formula; space group; system; functional; remark; transition level above valence band (0/-1) [eV]
CdAl2O4; P21/m; Al on Cd's site; ML-HSE06; further charges may be stable; 4.41
Mg4Se3S; Pmn2_1; Pt on the S site (Pt_S); ML-HSE06; further charges may be stable; 2.54
ScZnPO; R-3m; Ge on the P site (Ge_P); ML-HSE06; further charges may be stable; 0.08
MgZn7Sn8As16; C2/m; Sn interstitial (Sn_i); ML-HSE06; further charges may be stable; 0.86
NaLi7La8Se16; P4322; Se vacancy; ML-DD-RSH-CAM; further charges may be stable; 3.02
Ag2Al2SeTe3; C2; Se on the Al site (Se_Al); ML-r²SCAN with HSE06 band edges; further charges may be stable; 0.74
Ca2(Se2O5)(SeO3); P-1; Cl on the O site (Cl_O); ML-r²SCAN with HSE06 band edges; further charges may be stable; 2.91
LiAlSeS; I2_12_12_1; vacancy on the Se sublattice (V_Se); ML-DD-RSH-CAM; further charges may be stable; 4.32
Zn2SSe; I-42d; Mg on Zn's site; ML-r²SCAN+rVV10 with HSE06 band edges; further charges may be stable; 3.23
ThOSe; P4/nmm; Sm on Th's site; ML-HSE06; "further charges may be stable; 4f levels left out"; 0.00
BeCdSi2P4; I-4; Nb on Si's site; ML-r²SCAN with HSE06 band edges; further charges may be stable; 1.62
RbAg3S2; C2/m; Br on the S site (Br_S); ML-r²SCAN with HSE06 band edges; further charges may be stable; 1.22
Sr2Ca(BO3)2; R-3m; Li on Sr's site; ML-HSE06; further charges may be stable; 0.50
La2O3; Ia-3; S on the O site (S_O); ML-r²SCAN with HSE06 band edges; further charges may be stable; 4.52
AgGdO2; R-3m; Ag on the Gd site (Ag_Gd); ML-r²SCAN with HSE06 band edges; further charges may be stable; 1.33